At the ML-r2SCAN+rVV10 with HSE06 band edges level, a film of trigonal Er₂O₂Se(0001) on cubic Mg₂Ge(111) (remark: 4f levels left out) shows a conduction offset (film less substrate) of 0.5 eV.
According to ML-r²SCAN, HoYbSe₃ (Cmcm) has a transverse sound speed of 1.9 km/s.
According to ML-r²SCAN, ErMgIrBe (P4mm) has an interband ε2 (3 eV) of 10.
According to ML-r²SCAN, Sr2FeLuAsO3 (P4/nmm) has a predicted least direct gap of 0.6 eV.